Estimates, from a fitted model

compound | ML-estimated fundamental band gap [eV]
Na0.4Ag0.6Br: 3.17
In0.08Ga0.92As: 1.29
K6CdHg10S14: 2.25
Ba5B3ClO9: 5.13
AlBi2S4Cl: 1.52
Sr3SeS2: 3.97
BaCrCo2O6: 1.28
CsH2(IO3)3: 4.11
Gd0.4Ho1.6SO2: 4.47
Ba6.94Sr0.06B3O9F5: 5.03
V0.97Te0.03FeMoO7: 2.21
K2PdBr0.5Cl3.5 [P4/mmm]: 1.81
PbICl: 3.15
O2.91Se0.09OsSr: 0.23
CsEuO2: 3.46
Ag0.2Li0.8GaGe3Se8: 2.27
BaZrS0.56Se2.44: 1.36
SmMgAsS [No. 129]: 1.80
Ba2ZnP2: 1.28
Al2O2.92Ge0.08: 6.88
Sr8Al10Bi12O41: 3.15
Fe3Sb5Cl12 [No. 161]: 2.19
NaSb(PO4)2: 4.54
K6Zr0.4Nb3.6S25: 1.96